A fitted model's guesses for known or invented materials (not simulated directly).

With ML-DFT (r2SCAN), we obtain for tetragonal NiAgSn (No. 129) an interband ε2 (0.5 eV) of 40.0. Calculations on tetragonal SrCa2Ga6 (No. 123) with ML-DFT (r2SCAN) yield an interband ε2 (0.5 eV) of 27.4. With ML-DFT (r2SCAN), we obtain for monoclinic Zr6CAs2 (No. 12) an interband ε2 (0.5 eV) of 48. Calculations on tetragonal CePt2Be2N (No. 139) with ML-DFT (r2SCAN) yield an interband ε2 (0.5 eV) of 41.2. With ML-DFT (r2SCAN), we obtain for ScFe2Ni2Ir (I4/mmm) an interband ε2 (0.5 eV) of 59. Calculations on Ba3IrIn3Ge2 (P-62m) with ML-DFT (r2SCAN) yield an interband ε2 (0.5 eV) of 21.8. Calculations on ScTiZnIn (P4mm) with ML-DFT (r2SCAN) yield an interband ε2 (0.5 eV) of 47. Calculations on monoclinic Ca2NiSi3 (No. 8) with ML-DFT (r2SCAN) yield an interband ε2 (0.5 eV) of 36.7. Calculations on orthorhombic BaCu2Si (No. 59) with ML-DFT (r2SCAN) yield an interband ε2 (0.5 eV) of 25.4. With ML-DFT (r2SCAN), we obtain for Ni9In2Sn (P4/mmm) an interband ε2 (0.5 eV) of 67. With ML-DFT (r2SCAN), we obtain for Ce5NiPb3 (P63/mcm) an interband ε2 (0.5 eV) of 37.9. With ML-DFT (r2SCAN), we obtain for trigonal Ba2Ni2Cu (No. 164) an interband ε2 (0.5 eV) of 41.8. Calculations on tetragonal La3Al2Sn3RuPt7 (No. 139) with ML-DFT (r2SCAN) yield an interband ε2 (0.5 eV) of 69. With ML-DFT (r2SCAN), we obtain for tetragonal Sn6AlO (No. 113) an interband ε2 (0.5 eV) of 13.3. Calculations on MgHf2ZnAl8 (Pmm2) with ML-DFT (r2SCAN) yield an interband ε2 (0.5 eV) of 75. Calculations on hexagonal SrRh6Si4 (No. 187) with ML-DFT (r2SCAN) yield an interband ε2 (0.5 eV) of 35.4. With ML-DFT (r2SCAN), we obtain for YNbCu6 (Pmm2) an interband ε2 (0.5 eV) of 66. With ML-DFT (r2SCAN), we obtain for hexagonal ZrPtZn (No. 194) an interband ε2 (0.5 eV) of 56. With ML-DFT (r2SCAN), we obtain for tetragonal Ca2Pt4Ga3Bi (No. 115) an interband ε2 (0.5 eV) of 71. With ML-DFT (r2SCAN), we obtain for tetragonal N4InSn6 (No. 121) an interband ε2 (0.5 eV) of 20.6. With ML-DFT (r2SCAN), we obtain for tetragonal CoIr2Ga3 (No. 123) an interband ε2 (0.5 eV) of 29.9. Calculations on monoclinic Hf4Gd2C5 (No. 12) with ML-DFT (r2SCAN) yield an interband ε2 (0.5 eV) of 24.7. Calculations on YMn3Ni6Sn6Rh13 (P2/m) with ML-DFT (r2SCAN) yield an interband ε2 (0.5 eV) of 57. Calculations on hexagonal Re2Al3Si (No. 189) with ML-DFT (r2SCAN) yield an interband ε2 (0.5 eV) of 22.7. Calculations on monoclinic Al2Zn14PdPt7 (No. 12) with ML-r2SCAN+rVV10 yield an interband ε2 (0.5 eV) of 87. With ML-DFT (r2SCAN), we obtain for tetragonal ScNi12Sn3 (No. 123) an interband ε2 (0.5 eV) of 55. With ML-r2SCAN+rVV10, we obtain for Sr3AuO (C2/m) an interband ε2 (0.5 eV) of 41.9. Calculations on Mg7Au2Ga (P3m1) with ML-DFT (r2SCAN) yield an interband ε2 (0.5 eV) of 77. Calculations on tetragonal Y2Pt9Au (No. 123) with ML-DFT (r2SCAN) yield an interband ε2 (0.5 eV) of 79. With ML-DFT (r2SCAN), we obtain for tetragonal MnNi2ClN (No. 123) an interband ε2 (0.5 eV) of 15.1. With ML-DFT (r2SCAN), we obtain for tetragonal Mg2IrAu (No. 139) an interband ε2 (0.5 eV) of 33.1. Calculations on Ba2AgAl2 (C2/m) with ML-DFT (r2SCAN) yield an interband ε2 (0.5 eV) of 44.5.